About these data: all values are estimated by a machine-learned model of the named method and are neither calculated nor measured. Some random noise has been added.

Question: For Sb on B's site next to interstitial Pt in BN (F-43m), what is the complex binding energy (neutral pair from neutral constituents, > 0 is attractive) in ML-HSE06? Answer: 2.7 eV.
We report the ML-HSE06 binding energy Eb (neutral defects, energy released on pairing) for the complex formed by a substitutional O dopant and a substitutional Ga dopant (O(Ge)–Ga(Ge)) in germanium as 0.99 eV.
We report the ML-r2SCAN relaxed film-substrate work of separation for Si-terminated CoSi(111) covered first with 2.3 F atoms per square nanometre and then with Sb(0001) (remark: not checked against measurements) as about 0.7 J/m^2.
The value we adopt for the ML-r2SCAN interface segregation energy of Te at a site normally held by Ge at the interface of Ge(111) with an overlayer of GdSi2 (remark: an idealized interface) is -3.60 eV.
For the Au(111)/NbN(001) stack with Zr at 1/2 monolayer coverage between the layers (remark: this method has passed no lab check, and failed one on pairs that react), ML-r²SCAN+rVV10 gives the relaxed adhesion energy (work per area to split the interface, minimized over which surface keeps the impurity) as about 3.22 J/m^2.
Method: ML-HSE06; property: complex binding energy for neutral defects (positive if bound); structure: a defect pair of a Cr interstitial defect and a Ni interstitial defect in alpha-GaN; value: 2.41 eV.
With exchange and correlation described by ML-HSE06, the binding energy of the complex (energy cost of separating the pair) for neutral defects for Be$_{\mathrm{Zn}}$-Mn$_{\mathrm{Zn}}$ in B4 OZn is 1.0 eV.
[ML-HSE06] The binding energy (positive if they attract) (between neutral defects) for a complex of Sn incorporated on the Si sublattice and Co in an interstitial position (Sn_Si–Co_i) in zinc-blende Si0.5Ge0.5 (F-43m, compositionally ordered alloy) is 0.01 eV.
For the Zn(0001)/Ti-terminated Ti2AlC(0001) boundary decorated with 0.11 ML of F (remark: this method has passed no lab check, and failed one on pairs that react), the work of separation expected from ML-r²SCAN+rVV10 is about 2.5 J/m^2.
Our ML-r2SCAN estimate of the dopant segregation energy (positive if the dopant prefers the semiconductor interior to every interface site) for an extra Cu atom between lattice sites at the junction of ScCo (relaxed from COD 1523971) and Si(110) (remark: an idealized interface) is -2.24 eV.
The pairing energy for neutral defects (energy released on pairing) for the v_O-Ba_Ti complex in rutile titania, according to ML-HSE06, is 5.5 eV.
At the ML-HSE06 level, the binding energy (drop in energy from two distant neutral defects to one neutral pair) for ML MoS2 with Te occupying one S site sitting right next to Sb at a site normally held by S is 0.2 eV.
